| crystal | symmetry | functional | remark | result |
|---|---|---|---|---|
| a-Ga9As15Te76 | - | ML-r2SCAN+rVV10 | a learned potential made the glass | formation energy 0.03 eV/atom |
| BaGaAgSn2 | I-4m2, #119 | ML-r2SCAN | - | bulk modulus 49.1 GPa |